Q: What does ML-DFT-HSE06 give for glassy Ge<sub>7</sub>As<sub>27</sub>Te<sub>13</sub>Se<sub>53</sub> (at.%) (remark: a learned potential made the glass)?
A: The estimated bandgap energy with band tails omitted is 2.03 eV.

Q: What does ML-r2SCAN+rVV10 with HSE06 band edges give for the BiOF (001)/HgCdTe<sub>2</sub> (100) [zincblende (110)] heterojunction?
A: The E<sub>v</sub>(BiOF) - E<sub>v</sub>(HgCdTe<sub>2</sub>) is -2.82 eV.

Task: estimate the ML-r2SCAN+rVV10 result for B<sub>4</sub>SO<sub>4</sub>F<sub>10</sub> in I4/m (remark: without LO-TO splitting).
Answer: ω<sub>max</sub>(Γ) 1594 cm-1

Task: estimate the ML-r2SCAN+rVV10 result for amorphous Si63P24Zr13 oxide (remark: a learned potential made the glass).
Answer: E 63 GPa

Task: estimate the ML-HSE06+SOC result for an In<sub>x</sub>Ga<sub>1−x</sub>As (x = 0.6875)/InAs<sub>1−x</sub>P<sub>x</sub> (x = 0.3125) heterostructure, pseudomorphic on GaAs<sub>0.375</sub>Sb<sub>0.625</sub>(110) (remark: this method failed a lab check).
Answer: E<sub>v</sub>(In<sub>0.6875</sub>Ga<sub>0.3125</sub>As) - E<sub>v</sub>(InAs<sub>0.6875</sub>P<sub>0.3125</sub>) 0.05 eV

Task: estimate the ML-DFT-r2SCAN result for Ru<sub>7</sub>Ir<sub>14</sub>Mo<sub>2</sub>Al<sub>13</sub>Ca<sub>28</sub> in C2/m.
Answer: estimated VBM–CBM gap 0.00 eV

Q: What does ML-DFT-r2SCAN give for the (111) surface plane of Ga<sub>2</sub>Sr<sub>3</sub>N<sub>4</sub> in C2/c (from the bulk band edges)?
A: The ionisation energy is 2.52 eV.

Task: estimate the ML-r2SCAN+rVV10 result for double-layer CoI<sub>2</sub> (remark: this method failed a lab check).
Answer: work of separation 0.217 J/m2